{"formula": "Ta3B4 on diamond(001)", "xc": "ML-r2SCAN with HSE06 band edges", "remark": "this method failed a lab check", "n-type Schottky barrier height [eV]": 4.36}
{"formula": "amorphous Si94Al6 oxynitride with 35% N", "xc": "ML-r2SCAN with HSE06's shift", "remark": "a learned potential made the glass; this method failed a lab check", "predicted optical gap E_opt from Tauc extrapolation [eV]": 5.46}
{"formula": "SrAlGe3", "sg": "P4/m", "case": "Ge diffusing interstitially, path: the easiest", "xc": "ML-r2SCAN on a learned potential's paths", "migration energy ΔEm [eV]": 0.29}
{"formula": "bismuth niobate", "sg": "I4_1md", "xc": "ML-r2SCAN+U, with HSE06's ε∞", "static relative permittivity": 109}
{"formula": "YLu3In4Se8O4", "sg": "P4/nmm", "xc": "ML-r2SCAN meta-GGA", "valence-band hole effective mass [m_0]": 0.80}
{"formula": "TeSe5", "sg": "C2", "case": "Se migration by the interstitial mechanism, path: the easiest", "xc": "ML-HSE06 on a learned potential's paths", "migration energy ΔEm [eV]": 0.40}
{"formula": "non-crystalline Ge35S57Sb8", "xc": "ML-r2SCAN with HSE06's shift", "remark": "a learned potential made the glass; this method failed a lab check", "predicted optical gap E_opt from Tauc extrapolation [eV]": 1.53}
{"formula": "crystalline CuIr on top of a-Al2O3", "xc": "ML-r2SCAN meta-GGA", "remark": "a learned potential made the glass; this method failed a lab check", "WF_eff [eV]": 5.10}
{"formula": "Hf2Ti2N3", "sg": "C2/m", "case": "Va_N^0 center, N-rich regime", "xc": "ML-r2SCAN meta-GGA", "E_form [eV]": 3.97}
{"formula": "TiInGe2WO7", "sg": "P-1", "xc": "ML-r2SCAN meta-GGA", "B0 [GPa]": 42.9}
{"formula": "Ba2AuScPt4", "sg": "P-3m1", "xc": "ML-HSEsol", "enthalpy of formation [eV atom⁻¹]": -0.89}
{"formula": "BaVOF5", "sg": "Pbcm", "xc": "ML-r2SCAN meta-GGA", "valence-band hole effective mass [m_0]": 8.7}
{"formula": "CdSiAsP", "sg": "Cc", "case": "Li_Cd center", "xc": "ML-r2SCAN with HSE06 band edges", "remark": "further charges may be stable", "trap level Et − Ev (0/-1) [eV]": 0.00}
{"formula": "TiCrPN", "sg": "P-3m1", "xc": "ML-r2SCAN, quasi-harmonic to first order", "αV/3 at 300 K (r2SCAN) [×10⁻⁶ K⁻¹]": 8.3}
{"formula": "CoAg5Pd4Pt8", "sg": "P4/nmm", "xc": "ML-r2SCAN meta-GGA", "predicted VBM–CBM gap [eV]": 0.00}
{"formula": "KCrGeSe3", "sg": "P2_1/m", "case": "(001) surface plane", "xc": "ML-r2SCAN meta-GGA", "H adsorption energy (r2SCAN) [eV]": 0.61}